# ML estimates for real and hypothetical materials

[ML-DFT (r2SCAN)] NbFe3Ni12 [P4/mmm, no. 123]: plasma frequency = 2.94 eV
[ML-DFT (r2SCAN)] Zr2WRu5B2 [P-4]: plasma frequency = 2.20 eV